The numbers that follow are not calculations or measurements: all are machine-learned estimates of what the specified method would give. Some random noise has been added.

The estimated r²SCAN+rVV10 result for the interfacial work of separation of cadmium(0001) on zirconia(111) (baddeleyite structure) with 1.2e15 boron atoms per square centimetre between them (remark: this method failed a lab check: a work of adhesion's change between two substrates) is 0.8 J/m2.
Method: estimated HSE06 hybrid DFT; property: interstitial trapping energy; structure: an extra nitrogen atom between lattice sites attached to a vacancy with one S on neighbouring lattice sites in diamond-cubic Ge (Fd-3m) (remark: all defects neutral); value: 3.1 eV.
For the best-site segregation energy of one chlorine atom in an interstitial position where rhodium silicide meets SiGe(001) (remark: an idealized interface), estimated r2SCAN meta-GGA yields about -1.81 eV.
Next is the Ca-C pair (Ca<sub>Si</sub>–C<sub>i</sub>) in diamond cubic silicon (Fd-3m), where estimated HSE06 hybrid DFT puts the complex binding energy (positive if bound) for neutral defects at 3.0 eV.
Going by estimated HSE06 hybrid DFT, the association energy for neutral defects (positive means attraction) for a defect pair of a Bi atom occupying an O lattice site and a C atom occupying an O lattice site (Bi$_\text{O}$–C$_\text{O}$) in monoclinic hafnium zirconium oxide HfZrO$_{4}$ (Pc, ordered arrangement of the alloy atoms) should be 1.9 eV.
In this work, the binding energy (positive if they attract) (between neutral defects) for a Pt–Zn defect pair (Pt_i–Zn_i) in zincblende Si0.5Ge0.5 (F-43m, chemically ordered alloy) at the estimated HSE06 hybrid DFT level is 1.08 eV.
The estimated r2SCAN meta-GGA value of the dopant segregation energy (positive if the dopant prefers the semiconductor interior to every interface site) for a single tellurium atom replacing Ge sitting between the a-Tm0.9Zn0.1O1.45 film and the germanium(001) surface (remark: an idealized interface; a learned potential made the glass) is -2.3 eV.
The value we adopt for the estimated r2SCAN meta-GGA work of adhesion (energy per area to part the interface into relaxed surfaces, leaving the impurity where the energy is lower) of the interface between nickel monoaluminide (110) and hafnium oxide (111) (baddeleyite structure) containing hydrogen at a coverage of 0.15 ML (remark: not checked against measurements) is 0.8 J/m2.
In this work, the bulk-to-interface segregation energy for one antimony atom in place of a host Si atom at the interface of CuAl (relaxed from COD 9017528) on silicon(110) (remark: an idealized interface) at the estimated r2SCAN meta-GGA level is -1.0 eV.
